Machine-learning estimates, not calculations

ML-predicted r2SCAN gives the +1 state of Au substituting Si and migrating via a Si vacancy in 4H-SiC a hopping barrier for long-range diffusion of 4.13 eV. ML-estimated HSE06 gives the first-neighbour pair formed by a single K interstitial and one N atom in an interstitial position in monoclinic HfO2 (remark: shallow levels aren't counted) a +4/+3 charge-state transition energy above the VBM of 0.86 eV.